At the ML-r2SCAN meta-GGA level, Rb2Sr(CO3)2 [R-3m] (at 300 K) shows a κL (isotopically pure) of 0.98 W/mK.
At the ML-r2SCAN meta-GGA level, CsLu(SeO3)I2 [P21/m] (temperature: 300) shows a Tr(κL)/3 of the isotopically pure material at 300 K (BTE, r2SCAN functional) of 0.50 W/mK.
According to ML-r²SCAN+rVV10, Tl₄NpSe₄ [C2/m] (at T = 300 K) has a κL (isotopically pure) of 0.58 W/mK.
According to ML-r²SCAN+rVV10, AgFe₂GaTe₄ [I4̄2m] (at T = 300 K) has a κL (isotopically pure) of 3.4 W/mK.
According to ML-r2SCAN meta-GGA, Ga2Zr2O7 [C2/c] has a Tr(κL)/3 of the isotopically pure material at 300 K (BTE, r2SCAN functional) of 5.3 W/mK.
According to ML-r2SCAN meta-GGA, Sr₂ScO₃F [I4mm] (at T = 300 K) has a κL (isotopically pure) of 2.95 W/mK.
At the ML-r2SCAN meta-GGA level, MgAlSbTe [Pca2₁] (temperature: 300) shows a Tr(κL)/3 of the isotopically pure material at 300 K (BTE, r2SCAN functional) of 11.1 W/mK.
At the ML-r2SCAN meta-GGA level, Fr₂NaZn₉SbP₆ [Fmm2] (at T = 300 K) shows a κL (isotopically pure) of 1.22 W/mK.
At the ML-r²SCAN+rVV10 level, PbGeO₂ [P2₁/c] (temperature: 300) shows a Tr(κL)/3 of the isotopically pure material at 300 K (BTE, r2SCAN functional) of 1.82 W/mK.
At the ML-r2SCAN meta-GGA level, La₉ScAl₄S₂₁ [R3] (temperature: 300) shows a Tr(κL)/3 of the isotopically pure material at 300 K (BTE, r2SCAN functional) of 1.13 W/mK.
At the ML-r2SCAN meta-GGA level, Ba₂SrMoO₆ [Fm3̄m] shows a Tr(κL)/3 of the isotopically pure material at 300 K (BTE, r2SCAN functional) of 1.47 W/mK.
At the ML-r2SCAN meta-GGA level, Cs2ReF7 [C2/c] (at 300 K) shows a κL (isotopically pure) of 0.51 W/mK.
According to ML-r2SCAN meta-GGA, ZnSeO₄·Cs₂O [P2₁/c] (at T = 300 K) has a κL (isotopically pure) of 0.54 W/mK.
According to ML-r²SCAN+U, RaLa₂Cr₂O₇ [I4/mmm] (at T = 300 K) has a κL (isotopically pure) of 6.7 W/mK.
According to ML-r²SCAN+rVV10, LiCrHfS₄ [Imma] (at T = 300 K) has a κL (isotopically pure) of 7.8 W/mK.
According to ML-r²SCAN+rVV10, Na₃CaMg₂Sb₂As [P2₁] has a Tr(κL)/3 of the isotopically pure material at 300 K (BTE, r2SCAN functional) of 1.60 W/mK.